Estimates, from a fitted model

Table. ML-estimated θ_D [K].
Sr2PtH6 (strontium platinum hydride) = 316
PdOTe = 226
LiIn2SiAgS6 (Cc, monoclinic) = 248
TiOs2 = 357
chalcopyrite ZnSiSb2 = 280
Y3Co2Bi3P4 (yttrium cobalt bismuth phosphide) = 247
Ni0.91Co0.09S2 = 420
intermetallic In0.83Pb0.17 = 103
intermetallic Rh1.7Ni0.3MnPb = 223
GeIr2B2 = 293
YIr0.99Co0.01Ge (yttrium iridium cobalt germanide) = 314
intermetallic BaAg2Bi2 = 146
KZn2As2 (potassium zinc arsenide) (I4/mmm, tetragonal) = 239
intermetallic Tm0.94Nd0.06 = 190
Cs(FeSe)2 (I4/mmm) = 188
Ga0.8Al1.2Se3 (gallium aluminum selenide) = 257